amorphous S85Si15 oxide; ML-r2SCAN (remark: a learned potential made the glass); static relative permittivity ε$_r$: 5.54